Properties predicted by machine learning for known or invented materials (not first-principles results):

Compound & Space group & Method & Elastic constant C66 [GPa] \\
\hline
Li2BeGeS4 & Pmn21 & ML-DFT-r2SCAN & 23 \\
orthorhombic Y₃AlAs₂ & Immm & ML-r2SCAN+rVV10 & 50 \\
monoclinic K₃Cr(PO₄)₂ & C2/m & ML-r2SCAN+U & 49 \\
tetragonal barium orthostannate & I4/mmm & ML-DFT-r2SCAN & 62 \\
tetragonal Sr₂Ir₄InP₃ & P-4m2 & ML-DFT-r2SCAN & 77 \\
orthorhombic Ca₁₀Y₂Zn₃Ga₉ & Cmmm & ML-DFT-r2SCAN & 33 \\
GeNb3Sb2(PS4)6 & P1 & ML-r2SCAN+U & 12 \\
triclinic Zr₃Sc₁₃Ni₂Te₃ & P-1 & ML-DFT-r2SCAN & 42 \\
tetragonal Ni₂SnSb & P4/mmm & ML-DFT-r2SCAN & 61 \\
monoclinic Li₉MnFe₆(PO₄)₈ & Pm & ML-r2SCAN+U & 45 \\
monoclinic C₉H₇N₇ & Pc & ML-r2SCAN+rVV10 & 8 \\
monoclinic Cu₂ZnSiSeS₃ & Cm & ML-DFT-r2SCAN & 27 \\